glassy Si0.58Al0.42O0.111N1.12 / ML-r2SCAN+rVV10 (remark: a learned potential made the glass) / volumetric mass density: 3.08 g/cm³
glassy Zn91N9 / ML-r²SCAN (remark: a learned potential made the glass) / volumetric mass density: 6.29 g/cm³
amorphous Zn54W28Sn13P5 oxide / ML-r2SCAN+rVV10 (remark: a learned potential made the glass) / volumetric mass density: 5.97 g/cm³
glassy 80.9ZrO2–9.3La2O3–9.8WO3 (mol%) / ML-r2SCAN+rVV10 (remark: a learned potential made the glass) / volumetric mass density: 5.82 g/cm³